ML-DFT-r2SCAN predicts that the (001) surface of Co9GeSi2 (Pmmn) has a work function Φ of 4.71 eV. ML-DFT-r2SCAN gives OSe4SnSr3 (Pmc2_1) (evaluated at temperature T = 300 K) an isotope-pure lattice thermal conductivity (LTC) of 0.86 W/m-K. ML-DFT-r2SCAN gives the (131) surface of BaCa2O3 (C2/m) an ionisation energy of 3.63 eV. ML-r²SCAN+rVV10 predicts that ZnGeSbTe glass (atomic ratio Zn:Ge:Sb:Te = 22:16:42:20) (remark: a learned potential made the glass) has an E of 39.0 GPa.